Output of a DFT surrogate for possibly hypothetical materials.

With ML-r2SCAN+rVV10 with HSE06 band edges, we obtain for Pm-3m KMgF3(110) on P3121 Te(10-10), fit 2 a valence band offset E_v(film) − E_v(substrate) of -5.72 eV.
Calculations on Fm-3m MgS(100) on Ia-3 La2O3(110) with ML-r2SCAN+rVV10 with HSE06 band edges yield a valence band offset E_v(film) − E_v(substrate) of 1.21 eV.